These calculated values have been blurred a little, so none is exact.

The table lists the approximate DFT-r2SCAN complex binding energy for Zn_Ga^{-1} + V_N^{+1} -> (Zn_Ga–V_N)^{0} (positive means attraction) for a complex of zinc replacing gallium and a nitrogen-site vacancy in wurtzite gallium mononitride (P6_3mc) as about 1.17 eV.
Evaluating the ΔE_seg (In0.5Ga0.5As bulk → interface) for Sn incorporated on Ga or In sites at the In0.5Ga0.5As/InP(001) heterojunction interface (1.43×10¹⁴ per cm²) with approximate DFT-HSE06 gives about 0.0 eV.
Checked the approximate r²SCAN+rVV10 with HSE06 band edges E_c(ScOBr) - E_c(In2Se3-tet) for ScOBr/In2Se3-tet bilayer and got 1.07 eV.
Note on MoTeSe/WS2 bilayer: E_c(MoTeSe) - E_c(WS2) with approximate r²SCAN+rVV10 with HSE06 band edges is about -0.61 eV.
For reference, the approximate DFT-HSE06 E_m (3D) for diffusion of interstitial magnesium in bixbyite indium sesquioxide (charge state +2) is about 0.93 eV.
With the approximate DFT-r2SCAN functional, the (+1/−1) level relative to the valence band maximum for a complex of titanium replacing hafnium and an oxygen-site vacancy in o-hafnium dioxide (Pca2_1) works out to 3.40 eV.
What does approximate r²SCAN with HSE06 band edges give for the electron barrier height of Er3Si5 on GaP(001) (remark: this method failed a lab check: a barrier's change between two contacts on one III–V crystal; this method failed a lab check: a barrier's change between two nitrides or other such compounds on Si or Ge; 4f levels left out)? 0.82 eV.
The value we adopt for the approximate DFT-HSE06 (0/−1) level relative to the valence band maximum of a complex of lanthanum replacing hafnium and silicon replacing hafnium in monoclinic hafnium dioxide (P2_1/c) is 1.09 eV.
Entry for a cubic Mg2Sn (111)/rhombohedral ZnSnF6 (01-12) junction: approximate r²SCAN+rVV10 with HSE06 band edges E_c(Mg2Sn) - E_c(ZnSnF6) = about -0.11 eV.
Property: highest TS energy among impurity hops; system: gallium-vacancy-assisted migration of gallium-site indium in wurtzite gallium mononitride (charge state -3); approximate DFT-HSE06 value: 1.4 eV.
Turning to the F-substituted (10-14) grain boundary of Ru (small-volume site), the approximate DFT-r2SCAN average segregation energy per defect amounts to about -2.83 eV.
